* (Ga0.54In0.46)2O3 glass: ML-r²SCAN+rVV10 (remark: a learned potential made the glass) E-modulus 113 GPa
* Mg5Co2Pd20Pt3 intermetallic (P-3m1): ML-r2SCAN meta-GGA ΔEf -0.3 eV/atom
* monolayer GaSe on MoSi2(110): ML-r²SCAN+rVV10 with HSE06 band edges (remark: this method failed a lab check) n-type SBH 0.6 eV
* Si1−xGex (x = 0.125)/Si1−xSnx (x = 0.0625) heterostructure, (001) orientation, at the in-plane lattice constant of Si0.5Ge0.5: ML-HSE06 with spin–orbit coupling (remark: this method failed a lab check) ΔEc (Si0.9375Sn0.0625 relative to Si0.875Ge0.125) 0.0 eV
* lanthanum yttrium molybdenum nitride LaYMo2N6 (Pc), N vacancy, defect formation energy minimized over growth conditions: ML-r²SCAN with HSE06 band edges (remark: further charges may be stable) defect formation energy at mid-gap -0.4 eV
* RuIn3(100) [P42/mnm]/MnF2(110) [P42/mnm]: ML-r²SCAN+rVV10 (remark: this method failed a lab check) work of separation W_sep 0.7 J/m^2
* CaZn3(CO3)4 (R32): ML-r2SCAN meta-GGA me* 1.0 m0
* scandium aluminum oxide ScAlO3 (P63cm), (10-10) face, from the bulk band edges: ML-r2SCAN meta-GGA IP 6.1 eV